Surrogate-model predictions

Formula; Case; Functional; Migration barrier [eV]
Si; diffusion of Si-site vanadium via Si vacancies, 1- charge state; surrogate r2SCAN meta-GGA; 1.79